Learned estimates of DFT results for possibly hypothetical materials (not calculations).

We ran ML-r2SCAN on ZrAs5 [P21/m] and found that its average phonon frequency is 164 1/cm.
We ran ML-r2SCAN on monoclinic Cu2MgGeO3Te [Cm] and found that its average phonon frequency is 277 1/cm.
We ran ML-r2SCAN on Ca5Tl2P6 [Pbam] and found that its average phonon frequency is 183 1/cm.
When monoclinic MnHfBr6 [P2/m] is calculated with ML-r²SCAN+U+rVV10, the average phonon frequency is 116 1/cm.
We ran ML-r²SCAN+rVV10 on rhombohedral MnSiTe3 [R-3] and found that its average phonon frequency is 149 1/cm.
We ran ML-r²SCAN+U on monoclinic Ca6Al6NiBr2O21 [P2/c] and found that its average phonon frequency is 399 1/cm.
When hexagonal CdRuO3 [P6_3/mmc] is calculated with ML-r2SCAN, the average phonon frequency is 324 1/cm.
We ran ML-r2SCAN on rhombohedral Cr2In2GaCuSe8 [R3m] and found that its average phonon frequency is 153 1/cm.
We ran ML-r2SCAN on Ho3ScS6 [Ia-3] and found that its average phonon frequency is 194 1/cm.
When orthorhombic ErNiTi [Pnma] is calculated with ML-r2SCAN, the average phonon frequency is 151 1/cm.
When PtFeMoO6 [P2/c] is calculated with ML-r2SCAN, the average phonon frequency is 381 1/cm.
We ran ML-r²SCAN+rVV10 on rhombohedral LiSnBr3 [R3c] and found that its average phonon frequency is 120 1/cm.
We ran ML-r2SCAN on monoclinic Dy12Mg4VFeRuRh3 [C2] and found that its average phonon frequency is 119 1/cm.
When orthorhombic MnIn2O2S2 [Cmm2] is calculated with ML-r2SCAN, the average phonon frequency is 247 1/cm.
When monoclinic Ba2ScUS6 [P2_1/c] is calculated with ML-r²SCAN+rVV10, the average phonon frequency is 170 1/cm.
When tetragonal calcium molybdate (CaMoO4) [I4_1/a] is calculated with ML-r2SCAN, the average phonon frequency is 376 1/cm.
We ran ML-r2SCAN on BaGe7P12 [R-3] and found that its average phonon frequency is 244 1/cm.
We ran ML-r2SCAN on ScBiO4 [C2/c] and found that its average phonon frequency is 344 1/cm.
When LiPt2ScO6 [I-4] is calculated with ML-r²SCAN+U, the average phonon frequency is 395 1/cm.
When Mg5BaS6 [C2/m] is calculated with ML-r2SCAN, the average phonon frequency is 203 1/cm.
When monoclinic Bi5V2O12 [C2] is calculated with ML-r²SCAN+U, the average phonon frequency is 300 1/cm.
We ran ML-r2SCAN on monoclinic InAc5O8(OH)2 [C2] and found that its average phonon frequency is 390 1/cm.
We ran ML-r2SCAN on orthorhombic FrTlRh2O4 [Fmm2] and found that its average phonon frequency is 285 1/cm.
When monoclinic Au8GeSb2 [C2/m] is calculated with ML-r2SCAN, the average phonon frequency is 83 1/cm.